amorphous Ga–Sb–S (11 at.% Ga, 13 at.% Sb and 76 at.% S) | ML-r2SCAN+rVV10 (remark: a learned potential made the glass) | formation energy relative to the pure elements: -0.18 eV per atom
Cs48CrAg15Te16 (I4mm), neutral vacant tellurium site (Va_Te), Te-rich conditions | ML-r2SCAN | formation energy: 3.46 eV
β-In0.25Ga1.75O3/β-Al1.25In0.25Ga0.5O3 on β-Al0.5Ga1.5O3(001) | an ML model of a dielectric-dependent hybrid with spin–orbit coupling (remark: this method failed a lab check) | barrier height for holes going from β-In0.25Ga1.75O3 to β-Al1.25In0.25Ga0.5O3: 0.25 eV
Pd(001) on HfO2(101) (tetragonal zirconia structure) | ML-r2SCAN+rVV10 (remark: this method failed a lab check) | work of separation W_sep: 1.35 J m⁻²
Pm3In7Ge2O16 (P2_1) | ML-r2SCAN | electron effective mass: 0.79 m0
Ca5Nb2ZnAg6N4 (R-3) | ML-r2SCAN | bulk modulus B: 79 GPa
scandium borate (R-3c), scandium-site magnesium (Mg_Sc), growth conditions most conducive to defect formation | ML-r2SCAN with HSE06 band edges (remark: further charges may be stable) | ΔHf (EF = E_VBM + Eg/2): -0.26 eV
Sr2MnO4 (I4_1/acd) | ML-r2SCAN+U (remark: without LO-TO splitting) | highest phonon wavenumber at q = 0 (without LO–TO splitting): 648 1/cm